Estimated by a model fitted to DFT

| crystal | method | remark | work of separation [J m⁻²] |
|---|---|---|---|
| Ir(001) on C-ended Ti3AlC(111) (antiperovskite structure) | ML-estimated r2SCAN+rVV10 | this method has passed no lab check, and failed one on pairs that react | 5.69 |
| AgMg(110) deposited on Al2O3(01−12) (corundum type) | ML-estimated r2SCAN+rVV10 | this method failed a lab check: a work of adhesion's change between two substrates | 1.19 |
| ScS(100)/Tm2O2S(0001) stack | ML-estimated r2SCAN+rVV10 | this method failed a lab check: work of separation | 1.65 |
| P4mm BaTiO3(100) on P21 Te2O5(100) | ML-estimated r2SCAN+rVV10 | - | 0.91 |